Surrogate-model predictions

Task: estimate the ML-predicted HSE result for the Si_C–In_C center in 4H-SiC.
Answer: binding energy (positive if they attract) (Fermi level at the valence band's top) 0.72 eV

Q: What does ML-estimated HSE give for the H_i–Cu_Ga center in beta-Ga2O3?
A: The binding energy (positive if they attract) (Cu_Ga(-1) + H_i(+1) → Cu_Ga–H_i(0)) is 0.99 eV.

Q: What does estimated HSE give for the Na_i–Cl_Si center in Si?
A: The binding energy (positive if they attract) (Cl_Si(0) + Na_i(+1) + e⁻ → Cl_Si–Na_i(0)) is 1.02 eV.

Q: What does estimated HSE give for the v_Ga–P_Sb center in GaSb?
A: The binding energy (positive if they attract) (P_Sb(0) + v_Ga(-2) → P_Sb–v_Ga(-2)) is 0.17 eV.

Q: What does ML-predicted HSE give for the Fe_i–Li_Zr center in HfZrO4 (Pc) (alloy with ordered site occupancy)?
A: The binding energy (positive if they attract) (Fermi level at the conduction band's bottom) is 0.03 eV.

Q: What does ML-predicted HSE give for As on Ti's site next to Ca on Ti's site in rutile TiO2 (P42/mnm) (remark: shallow levels aren't counted)?
A: The transition level above valence band (-1/-3) is 2.89 eV.

Task: estimate the ML-predicted HSE result for the Hf_i–Ag_Hf center in monoclinic HfO2.
Answer: binding energy (positive if they attract) (between neutral defects) 11.77 eV

Q: What does ML-HSE give for the Ti_La–As_O center in rhombohedral LaAlO3?
A: The binding energy (positive if they attract) (between neutral defects) is 2.08 eV.

Task: estimate the ML-HSE result for the Se_S–Ga_Mo center in 2H-MoS2 (P63/mmc) (remark: shallow levels aren't counted).
Answer: transition level above valence band (-1/-2) 0.58 eV

Task: estimate the ML-estimated HSE result for the C_i–v_O center in quartz (SiO2) (P3221) (remark: shallow levels aren't counted).
Answer: transition level above valence band (-1/-2) 6.8 eV

Q: What does ML-predicted HSE give for zirconium-vacancy-assisted migration of zirconium-site boron in monoclinic ZrO2 (P21/c) (net charge -5)?
A: The migration barrier is 2.36 eV.

Q: What does surrogate HSE give for the La_Sn–La_Sn center in rutile SnO2 (P42/mnm) (remark: shallow levels aren't counted)?
A: The transition level below conduction band (-1/-2) is 1.36 eV.

Task: estimate the surrogate HSE result for interstitial zirconium diffusion in GaAs (net charge 0).
Answer: migration barrier 1.75 eV

Q: What does ML-predicted HSE give for the In_Ge–As_O center in rutile GeO2 (remark: shallow levels aren't counted)?
A: The transition level above valence band (-1/-2) is 2.84 eV.

Task: estimate the estimated HSE result for the Si_N–La_Al center in AlN.
Answer: binding energy (positive if they attract) (La_Al(0) + Si_N(-1) → La_Al–Si_N(-1)) 0.07 eV

Q: What does ML-predicted HSE give for the Sn_Ga–Si_N center in GaN (remark: shallow levels aren't counted)?
A: The transition level below conduction band (+1/0) is 2.31 eV.

Task: estimate the ML-estimated r²SCAN result for interstitial ruthenium diffusion in ordered zinc-blende SiGe (F-43m) (doubly positive).
Answer: migration barrier 1.25 eV

Q: What does ML-HSE give for the K_i–P_Si center in zircon-type HfSiO4?
A: The binding energy (positive if they attract) (P_Si(-1) + K_i(-1) → P_Si–K_i(-2)) is 1.9 eV.

Task: estimate the ML-predicted HSE result for Al on Sc's site next to P on O's site in cubic Sc2O3 (Ia-3) (remark: shallow levels aren't counted).
Answer: transition level above valence band (+7/+5) 0.96 eV

Q: What does estimated HSE give for the Cl_O–C_O center in bixbyite In2O3 (Ia-3)?
A: The binding energy (positive if they attract) (Fermi level at the conduction band's bottom) is 0.11 eV.

Q: What does ML-r²SCAN give for Be migration by the interstitial mechanism in CdTe (F-43m) (zinc-blende, charge +2)?
A: The migration barrier is 0.69 eV.

Q: What does estimated HSE give for S on N's site next to Te on O's site in Si2N2O (Cmc21)?
A: The binding energy (positive if they attract) (S_N(+1) + Te_O(0) → S_N–Te_O(+1)) is 0.26 eV.

Q: What does estimated r²SCAN give for Si migration by the interstitial mechanism in YOF (R-3m) (rhombohedral, charge 0)?
A: The migration barrier is 1.49 eV.

Q: What does surrogate HSE give for the Na_i–Cl_i center in cubic BAs (F-43m)?
A: The binding energy (positive if they attract) (Fermi level at the valence band's top) is 0.02 eV.

Task: estimate the ML-predicted HSE result for the Sn_W–Nb_W center in 2H-WSe2 (P63/mmc) (remark: shallow levels aren't counted).
Answer: transition level above valence band (-2/-3) 1.13 eV

Q: What does ML-predicted HSE give for the N_O–Ga_Cu center in cuprite (Cu2O)?
A: The binding energy (positive if they attract) (Ga_Cu(+1) + N_O(-1) → Ga_Cu–N_O(0)) is 1.05 eV.

Q: What does ML-HSE give for the N_O–Fe_Zn center in ZnO?
A: The binding energy (positive if they attract) (Fermi level at the valence band's top) is -0.69 eV.

Q: What does surrogate r²SCAN give for interstitial silicon diffusion in corundum Al2O3 (R-3c) (doubly positive)?
A: The migration barrier is 2.7 eV.

Q: What does ML-r²SCAN give for Co migration by the interstitial mechanism in CaF2 (Fm-3m) (fluorite-type, charge 0)?
A: The migration barrier is 0.98 eV.

Q: What does ML-predicted HSE give for a vacancy of O next to interstitial Mn in MgO (Fm-3m)?
A: The binding energy (positive if they attract) (between neutral defects) is 1.05 eV.

Task: estimate the surrogate HSE result for the Li_Y–Be_Y center in cubic Y2O3 (Ia-3).
Answer: binding energy (positive if they attract) (Be_Y(-1) + Li_Y(-2) → Be_Y–Li_Y(-3)) -0.2 eV

Q: What does surrogate r²SCAN give for I migration by the vacancy mechanism in Ni (Fm-3m) (fcc, on Ni's site, paired with a vacancy of Ni)?
A: The migration barrier is 1.31 eV.